compound, symmetry, theory, result
triclinic Mn3O8Te, P1, ML-r²SCAN+U, effective hole mass for density of states calculations 4.2 mₑ
monoclinic Ca2Hf3S8, C2/m, ML-r²SCAN+rVV10, VB1–VB2 splitting 0.024 eV
tetragonal GeMg3Rh4, P4/mmm, ML-DFT-r2SCAN, Im ε_inter at ħω = 0.5 eV 33.5
triclinic MgNiO8U2, P1, ML-r²SCAN+U, highest LO phonon frequency at Γ 823 cm^-1